Crystal, Space group, Functional, Remark, Result
PbBa2Te3, "Immm, #71", ML-r²SCAN, -, predicted VBM–CBM gap 2.05 eV
a-Ta-Bi-O (cation ratio Ta:Bi = 90:10), -, ML-r2SCAN+rVV10, a learned potential made the glass, density (d) 7.68 g cm⁻³
(031) CrTi5 surface, "Cmmm, #65", ML-r²SCAN, -, work function φ 3.67 eV
"a-Se-Ge-Ga-Si (28 at.% Ge, 8 at.% Ga and 8 at.% Si, balance Se)", -, ML-r2SCAN+D3, a learned potential made the glass, predicted band gap Eg excluding band-tail states 1.76 eV